According to an ML model of a dielectric-dependent hybrid + SOC, the junction between PbTiO3 and AgSbO3 on PrScO3(001) (remark: this method failed a lab check) has a conduction-band edge of the second layer above that of the first layer of -1.8 eV.
At the ML-r²SCAN+rVV10 level, the (211) surface plane of SrSiAs2 in I-42d shows a surface energy per unit area of 0.8 J/m^2.